Surrogate-model predictions for known or invented materials

We ran ML-r²SCAN+rVV10 with HSE06 band edges on NaCl-type LiI (100) grown on orthorhombic KCuO₂ (010) and found that its valence offset (film less substrate) is -1.58 eV.
When high-temperature hexagonal BaAl₂O₄ (0001) grown on cubic CoCr₂O₄ (100) is calculated with ML-r²SCAN+rVV10 with HSE06 band edges, the valence offset (film less substrate) is -1.31 eV.
We ran ML-r²SCAN+rVV10 with HSE06 band edges on hexagonal AlN (101̄0) grown on cubic La₂O₃ (110) and found that its valence offset (film less substrate) is 0.79 eV.
We ran ML-r²SCAN+rVV10 with HSE06 band edges on R-3m Bi2Te2S(0001) on Pnma Sb2S3(100) and found that its valence offset (film less substrate) is 0.30 eV.
When Fm-3m NaBr(100) on Fm-3m BaO(100) is calculated with ML-r²SCAN+rVV10 with HSE06 band edges, the valence offset (film less substrate) is -1.51 eV.
We ran ML-r²SCAN+rVV10 with HSE06 band edges on Pm-3m RbCaF3(110) on C2/m Ga2O3(100) and found that its valence offset (film less substrate) is -2.36 eV.
We ran ML-r²SCAN+rVV10 with HSE06 band edges on tetragonal PbF₄ (001) grown on tetragonal CuInS₂ (101) and found that its valence offset (film less substrate) is -3.13 eV.
We ran ML-r²SCAN+rVV10 with HSE06 band edges on sulvanite-type Cu₃TaTe₄ (100) grown on Nowotny–Juza LiZnN (110) and found that its valence offset (film less substrate) is -0.39 eV.
When rhombohedral RbHoO₂ (101̄1) grown on cubic Si (100) is calculated with ML-r²SCAN+rVV10 with HSE06 band edges (remark: 4f levels left out), the valence offset (film less substrate) is -3.24 eV.
When hexagonal MgTe (101̄0) grown on rhombohedral RbSmSe₂ (101̄4) is calculated with ML-r²SCAN+rVV10 with HSE06 band edges (remark: 4f levels left out), the valence offset (film less substrate) is 0.13 eV.
We ran ML-r²SCAN+rVV10 with HSE06 band edges on tetragonal ThOTe (001) grown on rhombohedral La₄Ti₃O₁₂ (101̄4) and found that its valence offset (film less substrate) is 1.17 eV.
We ran ML-r²SCAN+rVV10 with HSE06 band edges on R3c LiNbO3(11-20) on P-4m2 Si3Ge(210) [diamond structure (310)] and found that its valence offset (film less substrate) is -4.36 eV.